The H_i defect in AgCd2InSe4 (space group I-42m, No. 121) (in the growth regime where the defect forms most readily) was studied in ML-r2SCAN+rVV10 with HSE06 band edges (remark: further charges may be stable), where its ΔEf(q = -1) with the Fermi energy at the VBM equals 3.39 eV.

N on S's site in TlTaS3 (space group Pnma) (in the growth that favours it most) was studied in ML-r2SCAN with HSE06 band edges (remark: further charges may be stable), where its ΔEf(q = -1) with the Fermi energy at the VBM equals 2.18 eV.

Within ML-r2SCAN with HSE06 band edges, the H_i defect in Sr6CaZr(BO3)6 (space group R-3, No. 148) (in the growth regime where the defect forms most readily) (remark: further charges may be stable) is found to have a ΔEf(q = -1) with the Fermi energy at the VBM of 5.65 eV.

The F_i defect in CsHF2 (space group I4/mcm, No. 140) (in the growth regime where the defect forms most readily) was studied in ML-r2SCAN with HSE06 band edges (remark: further charges may be stable), where its ΔEf(q = -1) with the Fermi energy at the VBM equals 4.14 eV.

Within ML-r2SCAN with HSE06 band edges, interstitial H in SrYF5 (space group C2/c) (in the growth that favours it most) (remark: further charges may be stable) is found to have a ΔEf(q = -1) with the Fermi energy at the VBM of 8.90 eV.

Within ML-r2SCAN with HSE06 band edges, the Bi_Ca defect in Ca2AgBiTe4 (space group Fmm2, No. 42) (in the growth regime where the defect forms most readily) (remark: further charges may be stable) is found to have a ΔEf(q = -1) with the Fermi energy at the VBM of 1.61 eV.

Within ML-r2SCAN with HSE06 band edges, S on Pt's site in PtGeS2 (space group Pna21) (in the growth that favours it most) (remark: further charges may be stable) is found to have a ΔEf(q = -1) with the Fermi energy at the VBM of 2.85 eV.

Within ML-r2SCAN+rVV10 with HSE06 band edges, the Sb_Ga defect in Ga4SbAs3 (space group P-43m, No. 215) (in the growth regime where the defect forms most readily) (remark: further charges may be stable) is found to have a ΔEf(q = -1) with the Fermi energy at the VBM of 3.27 eV.

Within ML-r2SCAN+rVV10 with HSE06 band edges, the Y_Cd defect in CdTe (space group P63mc, No. 186) (in the growth regime where the defect forms most readily) (remark: further charges may be stable) is found to have a ΔEf(q = -1) with the Fermi energy at the VBM of 3.75 eV.

Within ML-r2SCAN with HSE06 band edges, the H_i defect in La2MoO6 (space group I41/acd, No. 142) (in the growth regime where the defect forms most readily) (remark: further charges may be stable) is found to have a ΔEf(q = -1) with the Fermi energy at the VBM of 5.01 eV.

The Be_i defect in ZnBe3Te4 (space group I-42m, No. 121) (in the growth regime where the defect forms most readily) was studied in ML-r2SCAN+rVV10 with HSE06 band edges (remark: further charges may be stable), where its ΔEf(q = -1) with the Fermi energy at the VBM equals 5.91 eV.

The Pb_Te defect in Ti3Si4TePb5O20 (space group P3, No. 143) (in the growth regime where the defect forms most readily) was studied in ML-r2SCAN with HSE06 band edges (remark: further charges may be stable), where its ΔEf(q = -1) with the Fermi energy at the VBM equals 2.71 eV.

Within ML-r2SCAN with HSE06 band edges, the Cl_O defect in CsSm(CO3)2 (space group C2/c, No. 15) (in the growth regime where the defect forms most readily) (remark: further charges may be stable) is found to have a ΔEf(q = -1) with the Fermi energy at the VBM of 6.74 eV.

The Sb_Ge defect in chalcopyrite MgGeP2 (in the growth regime where the defect forms most readily) was studied in ML-r2SCAN with HSE06 band edges (remark: further charges may be stable), where its ΔEf(q = -1) with the Fermi energy at the VBM equals 3.57 eV.

The Li_Mg defect in AgMg2InSe4 (space group Cm, No. 8) (in the growth regime where the defect forms most readily) was studied in ML-r2SCAN+rVV10 with HSE06 band edges (remark: further charges may be stable), where its ΔEf(q = -1) with the Fermi energy at the VBM equals 0.85 eV.

The Co_Zn defect in AgZnGaTe3 (space group Cm, No. 8) (in the growth regime where the defect forms most readily) was studied in ML-r2SCAN+rVV10 with HSE06 band edges (remark: further charges may be stable), where its ΔEf(q = -1) with the Fermi energy at the VBM equals 1.20 eV.

The F_O defect in IrO2 (space group Fm-3m, No. 225) (in the growth regime where the defect forms most readily) was studied in ML-r2SCAN with HSE06 band edges (remark: further charges may be stable), where its ΔEf(q = -1) with the Fermi energy at the VBM equals 3.27 eV.

Within ML-r2SCAN with HSE06 band edges, the Al_Si defect in Ca2SiO4 (space group I4/mmm, No. 139) (in the growth regime where the defect forms most readily) (remark: further charges may be stable) is found to have a ΔEf(q = -1) with the Fermi energy at the VBM of 1.64 eV.

Within ML-r2SCAN with HSE06 band edges, the V_La defect in La3SmO6 (space group R-3, No. 148) (in the growth regime where the defect forms most readily) (remark: further charges may be stable) is found to have a ΔEf(q = -1) with the Fermi energy at the VBM of 6.90 eV.

Interstitial S in Cd5SeS4 (space group I-4m2) (in the growth that favours it most) was studied in ML-r2SCAN+rVV10 with HSE06 band edges (remark: further charges may be stable), where its ΔEf(q = -1) with the Fermi energy at the VBM equals 4.01 eV.

The Bi_Pb defect in NaPbB5O9 (space group P21/c, No. 14) (in the growth regime where the defect forms most readily) was studied in ML-r2SCAN with HSE06 band edges (remark: further charges may be stable), where its ΔEf(q = -1) with the Fermi energy at the VBM equals 6.12 eV.

Se on Al's site in AgAl5Se8 (space group P-42m) (in the growth that favours it most) was studied in ML-r2SCAN+rVV10 with HSE06 band edges (remark: further charges may be stable), where its ΔEf(q = -1) with the Fermi energy at the VBM equals 2.30 eV.

Within ML-r2SCAN+rVV10 with HSE06 band edges, Se vacancy in Mg4BeSe5 (space group I-4) (in the growth that favours it most) (remark: further charges may be stable) is found to have a ΔEf(q = -1) with the Fermi energy at the VBM of 5.95 eV.

Within ML-r2SCAN with HSE06 band edges, the V_N defect in C14H32N6 (space group P-1, No. 2) (in the growth regime where the defect forms most readily) (remark: further charges may be stable) is found to have a ΔEf(q = -1) with the Fermi energy at the VBM of 5.39 eV.

Within ML-r2SCAN with HSE06 band edges, P vacancy in CuPS (space group Pnma) (in the growth that favours it most) (remark: further charges may be stable) is found to have a ΔEf(q = -1) with the Fermi energy at the VBM of 2.13 eV.

Within ML-r2SCAN+rVV10 with HSE06 band edges, N vacancy in InN (space group P63mc) (in the growth that favours it most) (remark: further charges may be stable) is found to have a ΔEf(q = -1) with the Fermi energy at the VBM of 2.82 eV.

Within ML-r2SCAN with HSE06 band edges, the O_As defect in Hf2RhIrAs2 (space group Pm, No. 6) (in the growth regime where the defect forms most readily) (remark: further charges may be stable) is found to have a ΔEf(q = -1) with the Fermi energy at the VBM of 5.41 eV.

The F_S defect in Tl4ThS4 (space group C2/m, No. 12) (in the growth regime where the defect forms most readily) was studied in ML-r2SCAN+rVV10 with HSE06 band edges (remark: further charges may be stable), where its ΔEf(q = -1) with the Fermi energy at the VBM equals 3.33 eV.

The V_Cd defect in Cd2NF (space group Fd-3m, No. 227) (in the growth regime where the defect forms most readily) was studied in ML-r2SCAN with HSE06 band edges (remark: further charges may be stable), where its ΔEf(q = -1) with the Fermi energy at the VBM equals 4.73 eV.

The Li_Be defect in BeSe (space group F-43m, No. 216) (in the growth regime where the defect forms most readily) was studied in ML-r2SCAN with HSE06 band edges (remark: further charges may be stable), where its ΔEf(q = -1) with the Fermi energy at the VBM equals 1.85 eV.

Co on Zn's site in ZnSe (space group P63mc) (in the growth that favours it most) was studied in ML-r2SCAN with HSE06 band edges (remark: further charges may be stable), where its ΔEf(q = -1) with the Fermi energy at the VBM equals 2.43 eV.

The Te_P defect in Ba3In2P4 (space group C2/c, No. 15) (in the growth regime where the defect forms most readily) was studied in ML-r2SCAN+rVV10 with HSE06 band edges (remark: further charges may be stable), where its ΔEf(q = -1) with the Fermi energy at the VBM equals 3.10 eV.